Compound & Space group & Functional & Remark & Result \\
\hline
Rb4AsBr3 (100) & P2_1 & ML-r2SCAN+rVV10 & - & surface energy σ 0.2 J/m^2 \\
amorphous zirconium aluminum lanthanum hafnium oxide (Zr0.57Al0.28La0.1Hf0.05O1.81) & - & ML-r2SCAN with HSE06's shift & a learned potential made the glass; this method failed a lab check & estimated Tauc band gap 5.3 eV \\
ScSeCl bilayer & - & ML-r2SCAN+rVV10 & this method failed a lab check & interfacial work of separation 0.22 J/m^2 \\
Cs4GaTiO6 & C2/m & ML-r2SCAN+U & - & estimated electronic band gap 1.1 eV \\
CuZnSe2 (103) & I-42d & an ML model of the study of adsorption in HSE06+D4 (starting from r2SCAN+rVV10's structures) & - & S adsorption energy (HSE06+D4) 0.2 eV \\
amorphous silicon magnesium titanium oxide (Si0.49Mg0.44Ti0.07O1.56) & - & ML-DFT (r2SCAN) & a learned potential made the glass & energy of formation -2.9 eV/atom \\
CaSnO3 & C2221 & ML-DFT (r2SCAN) & - & effective mass of holes 5 m₀ \\
NbHTe2 & R3m & ML-hybrid DFT (HSE06) & - & clamped-ion dielectric permittivity ε(∞) 12 \\